A fitted model's guesses for materials that may not exist.

| formula | space group | case | theory | result |
|---|---|---|---|---|
| Br2 Cu2 O4 Zn3 | I4/mmm, #139 | at a temperature of 300 K | ML-r²SCAN+rVV10 | isotopically pure κ_ph 4.7 W/m-K |
| Au3 Bi4 Y3 | I-43d, #220 | - | ML-DFT (r2SCAN) | κ_L (avg., isotopically pure, 300 K, r2SCAN-BTE) 1.18 W/m-K |
| Cu1 La5 O15 Ti3 | P3c1, #158 | at a temperature of 300 K | ML-r²SCAN+U | isotopically pure κ_ph 1.88 W/m-K |
| Ge1 Mg2 P2 S1 | I-4m2, #119 | temperature: 300 | ML-r²SCAN+rVV10 | κ_L (avg., isotopically pure, 300 K, r2SCAN-BTE) 22.4 W/m-K |
| Cu1 Ge1 In1 S4 | P21/c, #14 | at a temperature of 300 K | ML-DFT (r2SCAN) | isotopically pure κ_ph 3.6 W/m-K |
| Cu2 F2 O4 Sr3 | I4/mmm, #139 | at a temperature of 300 K | ML-DFT (r2SCAN) | isotopically pure κ_ph 4.6 W/m-K |
| Al1 Ga1 Mg1 P4 Si1 | Pmn21, #31 | temperature: 300 | ML-DFT (r2SCAN) | κ_L (avg., isotopically pure, 300 K, r2SCAN-BTE) 29.4 W/m-K |
| I3 N1 Sr3 | C2221, #20 | at a temperature of 300 K | ML-DFT (r2SCAN) | isotopically pure κ_ph 0.81 W/m-K |